# Surrogate-model predictions for materials that may not exist (not first-principles results)

Crystal  Space group  Functional  Result
LaMg2Sn2  I4/mmm  ML-r2SCAN  elastic constant (C66) 29.4 GPa
Rb3LaY2Te3Se12  P-1  ML-r²SCAN+rVV10 shifted to the HSE06 gap  refractive index at long wavelengths 2.81
Sn8SeS7  P1  ML-r²SCAN+rVV10  isochoric specific heat at 298 K 0.303 J/(g K)
La4CuCr3  Fd-3m  ML-r2SCAN  elastic constant (C12) 30 GPa